Machine-learning estimates, not calculations

| Formula | Method | Remark | Ideal work of separation (W_sep) [J/m2] |
|---|---|---|---|
| P42/mnm IrO2(100) on Pnma BaI2(001) | ML-predicted r2SCAN+rVV10 | this method failed a lab check: work of separation | 0.97 |
| ThN(100)/NbGe2(0001) | ML-predicted r2SCAN+rVV10 | - | 2.42 |
| DyH2(111)/ZrW2(111) | ML-predicted r2SCAN+rVV10 | - | 2.89 |
| cubic C(110)/Si2CN4(100) | ML-predicted r2SCAN+rVV10 | - | 2.38 |